Properties predicted by machine learning for materials that may not exist (not first-principles results).

[ML-DFT-r2SCAN] B1 P1 W2 [P6_3/mmc]: fraction of daylight transmitted by a 10-nm-thick film = 22.4 %